Calculated results with some random noise added

zinc-blende BAs (F-43m, cubic), Ta_i migration, q=0, unpaired electrons: 1 by approximate r2SCAN -> 3D migration energy barrier Em 2.77 eV
2H-WSe2, vacancy on the W sublattice next to Re incorporated on the W sublattice by approximate HSE06 -> (2-/-) defect level above the top of the valence band 0.76 eV
alpha-Al2O3 (R-3c, rhombohedral), Y incorporated on the Al sublattice next to Mg incorporated on the Al sublattice by approximate HSE06 -> association energy for (Mg_Al–Y_Al)• formed from Mg_Al× + Y_Al• (positive if bound) 0.55 eV
monoclinic HfZrO4 (Pc, monoclinic), Si incorporated on the Hf sublattice next to Mg incorporated on the Hf sublattice, ordered arrangement of the alloy atoms by approximate HSE06 (remark: some electrons of Mg_Hf–Si_Hf(-4) may be the host's own; Mg_Hf–Si_Hf(-4) may not be converged) -> (4-/2-) defect level above the top of the valence band 5.63 eV